Task: estimate the ML-HSEsol result for TaTiBi$_{2}$PrO$_{9}$ (No. 4) (remark: without LO-TO splitting).
Answer: highest zone-center phonon 890 cm⁻¹

Q: What does ML-r²SCAN+D3 give for amorphous Te$_{42}$As$_{28}$Sb$_{17}$Se$_{7}$Ge$_{6}$ (remark: a learned potential made the glass)?
A: The formation energy is 0.05 eV/atom.